SnCr4Re8 (space group No. 139)
functional: ML-DFT (r2SCAN)
spin polarisation of current: 1 %

Fe3MoRh2 (space group Cmmm)
functional: ML-DFT (r2SCAN)
spin polarisation of current: 5 %

CoPd2Ir (space group P4/mmm)
functional: ML-DFT (r2SCAN)
spin polarisation of current: 13 %

Zn2PdIrS5 (space group No. 2)
functional: ML-r2SCAN+rVV10
spin polarisation of current: -5 %

Zr2Co3Si2 (space group No. 160)
functional: ML-DFT (r2SCAN)
spin polarisation of current: 95 %

Sr2LaNi4Pt11 (space group P4/mmm)
functional: ML-DFT (r2SCAN)
spin polarisation of current: 17 %

Eu2Mg5Cr12 (space group No. 166)
functional: ML-DFT (r2SCAN)
spin polarisation of current: 8 %

Mo2Zr3C2 (space group C2/m)
functional: ML-DFT (r2SCAN)
spin polarisation of current: 6 %

Zr3Ni2Mg2 (space group No. 65)
functional: ML-DFT (r2SCAN)
spin polarisation of current: 0 %

Pu2Al17H3 (space group No. 166)
functional: ML-DFT (r2SCAN)
spin polarisation of current: -22 %

HgMn2Se4 (space group No. 31)
functional: ML-DFT (r2SCAN)
spin polarisation of current: 100 %

Ni2RuZnN (space group No. 123)
functional: ML-DFT (r2SCAN)
spin polarisation of current: -2 %

CrNb12O9 (space group I4mm)
functional: ML-DFT (r2SCAN)
spin polarisation of current: -11 %

Ag2NiAlSe4 (space group No. 82)
functional: ML-DFT (r2SCAN)
spin polarisation of current: 94 %

CeU3O8 (space group No. 12)
functional: ML-r2SCAN+U
spin polarisation of current: 100 %

FeAu6Ge5 (space group No. 71)
functional: ML-DFT (r2SCAN)
spin polarisation of current: 24 %

Y7ScMn6Au4 (space group No. 107)
functional: ML-DFT (r2SCAN)
spin polarisation of current: 24 %

Fe14NiSi (space group No. 65)
functional: ML-DFT (r2SCAN)
spin polarisation of current: 66 %

Ag6MoBa12 (space group No. 148)
functional: ML-DFT (r2SCAN)
spin polarisation of current: -9 %

Co4NiGe (space group No. 12)
functional: ML-DFT (r2SCAN)
spin polarisation of current: 73 %

NiOsO4 (space group No. 65)
functional: ML-r2SCAN+U
spin polarisation of current: 18 %

InNb4V (space group No. 164)
functional: ML-DFT (r2SCAN)
spin polarisation of current: 0 %

Pd2LaNi9 (space group R-3m)
functional: ML-DFT (r2SCAN)
spin polarisation of current: 30 %

Mo2Sn3N2 (space group No. 35)
functional: ML-DFT (r2SCAN)
spin polarisation of current: -3 %

Sr3YCo2O8 (space group No. 6)
functional: ML-r2SCAN+U
spin polarisation of current: 100 %

CaEu2SbCl3 (space group No. 123)
functional: ML-r2SCAN+rVV10
spin polarisation of current: 94 %

CrFe2PdN (space group P4/mmm)
functional: ML-DFT (r2SCAN)
spin polarisation of current: -6 %

Pr2UN3 (space group No. 12)
functional: ML-r2SCAN+rVV10
remark: 4f moments left out
spin polarisation of current: -20 %

V3PtRh2 (space group No. 65)
functional: ML-DFT (r2SCAN)
spin polarisation of current: 1 %

Y3Ni2RhSb3 (space group Pnma)
functional: ML-DFT (r2SCAN)
spin polarisation of current: 15 %

Ti3IrS6 (space group R-3)
functional: ML-DFT (r2SCAN)
spin polarisation of current: -6 %

MnZn2Al (space group No. 123)
functional: ML-DFT (r2SCAN)
spin polarisation of current: 40 %